SiTe2 (space group Fdd2), point defect Bi_Si
functional: ML-HSE06 hybrid DFT
remark: further charges may be stable
charge-state transition level (-/0) referenced to the VBM: 0.8 eV

ZrO2 (space group P21/c), point defect In_Zr
functional: ML-r2SCAN meta-GGA
remark: further charges may be stable
charge-state transition level (-/0) referenced to the VBM: 0.7 eV

KSb (space group P21/c), point defect Sn_Sb
functional: ML-HSE06 hybrid DFT
remark: further charges may be stable
charge-state transition level (-/0) referenced to the VBM: 0.8 eV

InGaO3 (space group P63/mmc), Mg on In's site
functional: ML-DD-RSH-CAM
remark: further charges may be stable
charge-state transition level (-/0) referenced to the VBM: 1.9 eV

ordered ZnTe0.8S0.2 (space group Imm2), point defect Al_Zn
functional: ML-DD-RSH-CAM
remark: further charges may be stable
charge-state transition level (-/0) referenced to the VBM: 2.3 eV

AlZnON (space group Pmc21), point defect Be_Al
functional: ML-r2SCAN with HSE06 band edges
remark: further charges may be stable
charge-state transition level (-/0) referenced to the VBM: 1.2 eV

MgGeO3 (space group R-3), Sb on Ge's site
functional: ML-HSE06 hybrid DFT
remark: further charges may be stable
charge-state transition level (-/0) referenced to the VBM: 5.1 eV

SiC (space group P3m1), point defect Al_C
functional: ML-HSE06 hybrid DFT
remark: further charges may be stable
charge-state transition level (-/0) referenced to the VBM: 2.0 eV

Nb12La3K2CsO36 (space group P-1), point defect V_K
functional: ML-HSE06 hybrid DFT
remark: further charges may be stable
charge-state transition level (-/0) referenced to the VBM: 0.7 eV

Sr3B2N4 (space group P212121), point defect V_B
functional: ML-HSE06 hybrid DFT
remark: further charges may be stable
charge-state transition level (-/0) referenced to the VBM: 2.8 eV

Y3AgSiS7 (space group P63), Ag on Si's site
functional: ML-HSE06 hybrid DFT
remark: further charges may be stable
charge-state transition level (-/0) referenced to the VBM: 0.6 eV

Al2BeMgLa6Se14 (space group P-1), point defect Be_Al
functional: ML-r2SCAN with HSE06 band edges
remark: further charges may be stable
charge-state transition level (-/0) referenced to the VBM: 0.2 eV

CdLi2SiTe4 (space group I-42m), point defect Li_Cd
functional: ML-r2SCAN+rVV10 with HSE06 band edges
remark: further charges may be stable
charge-state transition level (-/0) referenced to the VBM: 0.2 eV

W3PbS8 (space group P-6m2), S vacancy
functional: ML-DD-RSH-CAM
remark: further charges may be stable
charge-state transition level (-/0) referenced to the VBM: 0.8 eV

ordered MgSn0.5Si0.5P2 (space group I-4), point defect Zn_Sn
functional: ML-r2SCAN with HSE06 band edges
remark: further charges may be stable
charge-state transition level (-/0) referenced to the VBM: 0.5 eV

BaGa2Si2O8 (space group C2/c), K on Ba's site
functional: ML-HSE06 hybrid DFT
remark: further charges may be stable
charge-state transition level (-/0) referenced to the VBM: 0.7 eV

Ga4HgP4Se (space group R3m), point defect V_Se
functional: ML-HSE06 hybrid DFT
remark: further charges may be stable
charge-state transition level (-/0) referenced to the VBM: 1.2 eV

BiZnSr2P (space group P21/m), point defect Fe_Zn
functional: ML-HSE06 hybrid DFT
remark: further charges may be stable
charge-state transition level (-/0) referenced to the VBM: 0.7 eV

AlSrO2F (space group Cmcm), point defect V_F
functional: ML-HSE06 hybrid DFT
remark: further charges may be stable
charge-state transition level (-/0) referenced to the VBM: 5.5 eV

BeGeN2 (space group Pna21), point defect Be_Ge
functional: ML-HSE06 hybrid DFT
remark: further charges may be stable
charge-state transition level (-/0) referenced to the VBM: 0.8 eV

GeS2 (space group P21/c), S vacancy
functional: ML-HSE06 hybrid DFT
remark: further charges may be stable
charge-state transition level (-/0) referenced to the VBM: 2.9 eV

La2Te3 (space group Fddd), point defect Mo_La
functional: ML-r2SCAN+rVV10 with HSE06 band edges
remark: further charges may be stable
charge-state transition level (-/0) referenced to the VBM: 1.2 eV

BiHgSrNa (space group F-43m), point defect V_Sr
functional: ML-HSE06 hybrid DFT
remark: further charges may be stable
charge-state transition level (-/0) referenced to the VBM: 0.0 eV

Ga2LiAuS4 (space group I-42m), point defect Li_Ga
functional: ML-r2SCAN with HSE06 band edges
remark: further charges may be stable
charge-state transition level (-/0) referenced to the VBM: 0.4 eV

Ca3AlP3 (space group Pnma), V on Al's site
functional: ML-HSE06 hybrid DFT
remark: further charges may be stable
charge-state transition level (-/0) referenced to the VBM: 1.3 eV

BaCaAgBiS4 (space group Fmm2), Ba on Bi's site
functional: ML-r2SCAN with HSE06 band edges
remark: further charges may be stable
charge-state transition level (-/0) referenced to the VBM: 0.0 eV

Sc4GePbS8 (space group I-4m2), point defect V_S
functional: ML-DD-RSH-CAM
remark: further charges may be stable
charge-state transition level (-/0) referenced to the VBM: 1.4 eV

Ba6Sr11Sb8P10 (space group Fdd2), Cr on Sb's site
functional: ML-HSE06 hybrid DFT
remark: further charges may be stable
charge-state transition level (-/0) referenced to the VBM: 0.7 eV

Y2Ca3Sb4 (space group R3), point defect V_Y
functional: ML-HSE06 hybrid DFT
remark: further charges may be stable
charge-state transition level (-/0) referenced to the VBM: 0.0 eV

YSc2N3 (space group P-3m1), Mg on Y's site
functional: ML-HSE06 hybrid DFT
remark: further charges may be stable
charge-state transition level (-/0) referenced to the VBM: 0.0 eV

AlLa3O6 (space group R-3), point defect Hf_Al
functional: ML-r2SCAN with HSE06 band edges
remark: further charges may be stable
charge-state transition level (-/0) referenced to the VBM: 5.0 eV

ordered NaCd0.5Zn1.5GaS4 (space group P1), point defect V_Na
functional: ML-r2SCAN with HSE06 band edges
remark: further charges may be stable
charge-state transition level (-/0) referenced to the VBM: 0.6 eV